Surrogate-model predictions

film of Ag₂BaSnSe₄(001) [I222] on AgYTe₂(100) [P4̄2₁m] / ML-r2SCAN+rVV10 / work of separation (WoS) 0.5 J/m2
I4/m Ta4N5(001) on Pm-3m HfRu(100) / ML-r2SCAN+rVV10 / work of separation (WoS) 4.1 J/m2
film of AgGaS₂(110) [I4̄2d] on MgGeP₂(110) [I4̄2d] / ML-r2SCAN+rVV10 / work of separation (WoS) 1.4 J/m2
Fd-3m ZrW2(100) on P42/n Hf3Ge(100) / ML-r2SCAN+rVV10 / work of separation (WoS) 4.9 J/m2
Ca(001) on Sr-ended SrVO3(001) (cubic perovskite structure) / ML-r2SCAN+rVV10 (remark: this method has passed no lab check, and failed one on pairs that react) / interfacial cleavage energy 0.9 J/m2
film of TaN(101̄0) [P6̄m2] on ScTe(101̄1) [P6₃/mmc] / ML-r2SCAN+rVV10 / work of separation (WoS) 1.7 J/m2
Ru(0001) on TiO2(110) (brookite structure) / ML-r2SCAN+rVV10 (remark: this method failed a lab check: a work of adhesion's change between two substrates) / interfacial cleavage energy 1.4 J/m2
I4/m Hf5Te4(110) on Fm-3m Pb(111) / ML-r2SCAN+rVV10 / work of separation (WoS) 0.8 J/m2
film of K₃Sb(101̄0) [P6₃/mmc] on 6H SiC(0001)B / ML-r2SCAN+rVV10 / work of separation (WoS) 2 J/m2
Pm-3n Mo3Ga(110) on Pnnm RuAs2(010) / ML-r2SCAN+rVV10 (remark: this method failed a lab check: work of separation) / work of separation (WoS) 3.2 J/m2
Pm-3m ErMg(100) on I4/mmm Ba4Sb2O(001) / ML-r2SCAN+rVV10 (remark: this method failed a lab check: work of separation) / work of separation (WoS) 1.1 J/m2
Pnma ZrPtGe(100) on P63/mmc NiSb(10-10) / ML-r2SCAN+rVV10 / work of separation (WoS) 3.2 J/m2
film of CaGa₂As₂(101̄4) [R3̄m] on BaI₂(100) [Pnma] / ML-r2SCAN+rVV10 / work of separation (WoS) 0.4 J/m2
film of NaCl(100) [Fm3̄m] on NdRhO₃(001) [Pnma] / ML-r2SCAN+rVV10 / work of separation (WoS) 0.6 J/m2
Im-3m Fe(110) on P42/mmc PtS(110) / ML-r2SCAN+rVV10 (remark: this method failed a lab check: work of separation) / work of separation (WoS) 3 J/m2
film of Ho(101̄1) [P6₃/mmc] on Sr₄P₂O(001) [I4/mmm] / ML-r2SCAN+rVV10 (remark: this method failed a lab check: work of separation) / work of separation (WoS) 1.2 J/m2